Machine-learning estimates, not calculations

cubic ZnS, Cl–Sr complex (Cl_S–Sr_Zn) / ML-HSE06 / pair binding energy (isolated defects minus complex) for Cl_S[+1] + Sr_Zn[0] ⇌ (Cl_S-Sr_Zn)[+1] 0.24 eV
2H-WS₂ (space group No. 194), Cl–Y complex (Cl_S–Y_W) / ML-predicted HSE06 (remark: shallow levels aren't counted) / charge-state transition level (0/-1) referenced to the VBM 0.28 eV
fcc Cu (space group No. 225), vacancy-mediated vanadium diffusion on the Cu sublattice / surrogate r²SCAN / migration barrier 0.78 eV
ordered Hf₀.₅Zr₀.₅O₂ (space group No. 7), Ge–In complex (Ge_Zr–In_Hf), ordered alloy / ML-predicted HSE06 / pair binding energy (isolated defects minus complex) for neutral pair from neutral constituents 0.41 eV
bixbyite In2O3 (space group Ia-3), Si on In's site next to Te on O's site / ML-estimated HSE06 / pair binding energy (isolated defects minus complex) for neutral pair from neutral constituents 0.92 eV
zinc-blende SiGe (space group F-43m), interstitial Fe next to interstitial Ge, an ordered alloy / surrogate HSE06 / pair binding energy (isolated defects minus complex) for Feᵢ[0] + Geᵢ[0] ⇌ (Feᵢ-Geᵢ)[0] 0.61 eV
zinc-blende GaAs (space group No. 216), Se–Li complex (Se_As–Liᵢ) / ML-HSE06 / pair binding energy (isolated defects minus complex) for Fermi energy at mid-gap -0.42 eV
α-quartz SiO₂, Ga–Cr complex (Ga_Si–Crᵢ) / ML-HSE06 / pair binding energy (isolated defects minus complex) for Ga_Si[-1] + Crᵢ[+2] ⇌ (Ga_Si-Crᵢ)[+1] 3.03 eV